Machine-learning estimates, not calculations

ML-HSE06 predicts that a nearest-neighbor As$_{\mathrm{O}}$–As$_{\mathrm{Si}}$ pair in low quartz (silicon dioxide) (remark: shallow levels aren't counted) has an E(+/2+) - E$_{VBM}$ of 1.43 eV.
ML-HSE06 gives Al migration by the interstitial mechanism in Ga2O3 (C2/m) (β-phase, charge +1) a migration barrier of 1.02 eV.
ML-HSE06 gives a nearest-neighbor B$_{\mathrm{Si}}$–Bi$_{\mathrm{Si}}$ pair in 4H-silicon carbide an E$_b$ (positive means attraction) for (B$_{\mathrm{Si}}$–Bi$_{\mathrm{Si}}$)$^{2-}$ from B$_{\mathrm{Si}}^{-}$ + Bi$_{\mathrm{Si}}^{-}$ of 0 eV.
ML-predicted HSE06 gives a nearest-neighbor Br$_{\mathrm{O}}$–Zr$_{\mathrm{Al}}$ pair in α-aluminium oxide (R-3c, No. 167) an E$_b$ (positive means attraction) for (Br$_{\mathrm{O}}$–Zr$_{\mathrm{Al}}$)$^{-}$ from Br$_{\mathrm{O}}^{-}$ + Zr$_{\mathrm{Al}}^{0}$ of 1.56 eV.
ML-estimated HSE06 predicts that W on Hf's site next to interstitial O in HfO2 (Pca21) (remark: shallow levels aren't counted) has an E(0/2+) - E$_{VBM}$ of 1.81 eV.
ML-HSE06 gives interstitial C next to interstitial Co in monoclinic ZrO2 (P21/c) (remark: shallow levels aren't counted) an E(2+/5+) - E$_{VBM}$ of 2.54 eV.
surrogate HSE06 predicts that Ru on Si's site next to interstitial Cl in diamond cubic Si (Fd-3m) has an E$_b$ (positive means attraction) for (Ru$_{\mathrm{Si}}$–Cl$_{\mathrm{i}}$)$^{2+}$ from Ru$_{\mathrm{Si}}^{+}$ + Cl$_{\mathrm{i}}^{+}$ of 0.43 eV.
ML-predicted HSE06 predicts that Mn on Zn's site next to interstitial Li in wurtzite ZnO (P63mc) (remark: shallow levels aren't counted) has an E(+/2+) - E$_{VBM}$ of 0.42 eV.
estimated HSE06 gives a P dopant on a Zr site adjacent to a vanadium interstitial in zircon (ZrSiO$_4$) an E$_b$ (positive means attraction) for (P$_{\mathrm{Zr}}$–vanadium$_{\mathrm{i}}$)$^{0}$ from P$_{\mathrm{Zr}}^{-}$ + vanadium$_{\mathrm{i}}^{+}$ of 3.06 eV.
ML-HSE06 predicts that a nearest-neighbor Ge$_{\mathrm{Ga}}$–Nb$_{\mathrm{Zn}}$ pair in IGZO (P2/m, No. 10) (ordered alloy structure) (remark: shallow levels aren't counted) has an E(2+/3+) - E$_{VBM}$ of 2.29 eV.
surrogate HSE06 gives a nearest-neighbor In$_{\mathrm{Ga}}$–La$_{\mathrm{Ga}}$ pair in gallium(III) nitride an E$_b$ (positive means attraction) for Fermi level at the conduction band minimum of -0.04 eV.